Learned estimates of DFT results for possibly hypothetical materials (not simulated directly).

Formula	Symmetry	Method	Lattice contribution to the static dielectric constant
FeSrAsO5	C2/c	ML-r²SCAN+U and HSE06	9.4
CdTbRbTe3	Cmcm	ML-r²SCAN and r²SCAN+rVV10	6.0
Al5In5Ag2Te8S8	R-3m	ML-DFT (r2SCAN)	4.10
SrPbSe2	R-3m	ML-r²SCAN and r²SCAN+rVV10	33.1
europium(II) hydride	Pnma	ML-r²SCAN and HSE06	6.7
Sn3FrSb3Te2S6	C2/m	ML-r²SCAN and r²SCAN+rVV10	58
BaMo2O11Te2	Cmc21	ML-DFT (r2SCAN)	15.1
GaBeB3O7	P63mc	ML-DFT (r2SCAN)	4.7
CrSc6O12	P-1	ML-DFT (r2SCAN)	34.0
CoGeO3	Pbca	ML-r²SCAN+U and HSE06	5.1
Ti3Na4Ge3O14	P21/m	ML-DFT (r2SCAN)	17.2
IrCuGdO6	P312	ML-r²SCAN+U and HSE06	14.3
OsTbSr2O6	P21/c	ML-r²SCAN and HSE06	14.4
C13H12Br2N2OZn	P-1	ML-r²SCAN and r²SCAN+rVV10	0.96
PdFeSbO6	P-31c	ML-r²SCAN+U and HSE06	10.2
Cu4La12I3Cl9O8	P-1	ML-DFT (r2SCAN)	8.1
GaScSO6	P-31c	ML-DFT (r2SCAN)	11.7
Sr(HTeO3)2	P-1	ML-r²SCAN and r²SCAN+rVV10	5.7
GaEu3O6	P-1	ML-PBEsol+U	10.7
Cs2Gd6N2Te7	C2/m	ML-r²SCAN+rVV10 and PBEsol	8.5
CdMgLi2Na2Cl8	Cm	ML-r²SCAN+U and HSE06	4.27
Zn2Nb3TaMg6N12	C2	ML-DFT (r2SCAN)	19.0
ZnZrTe3	Pnma	ML-r²SCAN and r²SCAN+rVV10	6.8
Bi2Ge3O9	P63/m	ML-DFT (r2SCAN)	7.6
AlGaNa2S4	I-4	ML-DFT (r2SCAN)	3.58
Li6Ag4Mg5Si5S20	C2/m	ML-DFT (r2SCAN)	4.9
Na2MnH6	Fm-3m	ML-r²SCAN+U+rVV10 and HSE06	3.43
RuVAlY2Se5O19	P-1	ML-r²SCAN and HSE06	6.8
LaC2BrO6	C2/c	ML-r²SCAN+rVV10 and HSE06	5.4
AgPt2GaSe2S2	Cm	ML-r²SCAN and r²SCAN+rVV10	2.59
Rh2Mg6OF18	P-1	ML-DFT (r2SCAN)	3.50
Ag2Mg4B2TeSe7	P21	ML-DFT (r2SCAN)	2.68